La2NdTe3 [P-31m]
functional: ML-DFT-r2SCAN
ΔHf: -1.8 eV/atom

ordered In0.5Ga0.5P [P-4m2], silicon atom occupying a gallium lattice site
functional: ML-r2SCAN with HSE06 band edges
remark: further charges may be stable
transition level ε(+/0) measured from the VBM: 1.7 eV

MoB/O-terminated diamond(001) stack
functional: ML-DFT-r2SCAN
specific interfacial energy: -0.9 J/m²

amorphous As–Sb–Te–Se (30 at.% As, 16 at.% Sb, 29 at.% Te and 25 at.% Se)
functional: ML-r2SCAN with HSE06's shift
remark: a learned potential made the glass; this method failed a lab check
estimated Tauc-plot optical bandgap: 0.9 eV